# Machine-learning estimates for known or invented materials

ML-r2SCAN run on rhombohedral BaSrGaNbO6 in R3, rhombohedral finished: mean electron mass = 2.11 m_e